Values estimated by a neural network for possibly hypothetical materials (not calculations):

| crystal | symmetry | system | functional | result |
|---|---|---|---|---|
| Ce2NiPtMg4 | P21/c, No. 14 | - | ML-r2SCAN meta-GGA | reflectance (450 nm) 53.8 % |
| Rb2N5 | P212121 | - | ML-r2SCAN+rVV10 | cohesive energy 3.84 eV/atom |
| K2Nd18Te21 | C2/m, No. 12 | - | ML-r2SCAN+rVV10 | Young's modulus 64 GPa |
| GdScHgO4 | C2/m | at 300 K | ML-r2SCAN+U | tunnelling percent of conductivity 7.0 |